Compound, Symmetry, Theory, Result
BiCaRbF6, "P-1, triclinic", ML-r2SCAN, energy separation between the two highest valence bands 0.267 eV
HfIn3F7, "Cm, monoclinic", ML-r2SCAN + spin-orbit coupling, r²SCAN bandgap including SOC 2.60 eV